Predictions of a model fitted to DFT for possibly hypothetical materials (not simulated directly):

According to ML-r2SCAN meta-GGA, Cu₃Ga₂La₃Si₃P₄ (R3m) has an estimated band gap of 0.0 eV.